Estimated by a model fitted to DFT

formula & space group & case & functional & result \\
\hline
Ir & Fm-3m & K hopping via vacancies, fcc, on Ir's site, paired with a vacancy of Ir & estimated r2SCAN & migration barrier 2.67 eV \\
In2O3 & - & H interstitial with charge +1, bixbyite & surrogate r2SCAN & migration barrier 0.98 eV \\
ZnO & P63mc & Zn-site Y with an adjacent Zn vacancy carrying total charge -1, wurtzite & ML-r2SCAN & hopping barrier for long-range diffusion 1.27 eV \\
ZnSe & - & Te interstitial carrying total charge 0, zinc-blende & ML-estimated r2SCAN & migration barrier 0.66 eV \\
SiO2 & P3221 & interstitial Al atom in the 0 charge state, α-quartz & estimated r2SCAN & migration barrier 1.17 eV \\
GeO2 & P42/mnm & I migration by the interstitial mechanism, rutile, charge +3 & estimated HSE06 & migration energy 1.81 eV \\
HfZrO4 & - & interstitial Y atoms in the +3 charge state, ordered ferroelectric & surrogate r2SCAN & long-range migration barrier 2.24 eV \\
wurtzite AlN & - & Ar in interstitial configuration [0] & ML-HSE06 & migration energy 0.98 eV \\
HfSiO4 & I41/amd & 0 state of interstitial As, zircon-type & estimated r2SCAN & hopping barrier for long-range diffusion 0.59 eV \\
TiO2 & P42/mnm & Ga substituting O and migrating via a O vacancy [+1], rutile & estimated HSE06 & long-range migration barrier 2.03 eV \\
ZnS & F-43m & W interstitial with charge +2, zinc-blende & ML-estimated HSE06 & migration enthalpy 1.31 eV \\
zinc-blende ZnTe & - & mobile interstitial Cr in the +3 charge state & surrogate r2SCAN & migration barrier 1.15 eV \\
3C-SiC & - & Ba_i in the +2 charge state & ML-HSE06 & long-range migration barrier 2.39 eV \\
rhombohedral LiTaO3 & - & interstitially diffusing H [-1] & surrogate r2SCAN & rate-limiting migration barrier 0.71 eV \\
monoclinic ZrO2 & - & Co_i(+1) & ML-predicted HSE06 & migration barrier 2.78 eV \\
SiGe & F-43m & +2 state of diffusing Fe interstitials, ordered zinc-blende & ML-estimated r2SCAN & energy barrier for diffusion (excluding formation) 0.7 eV \\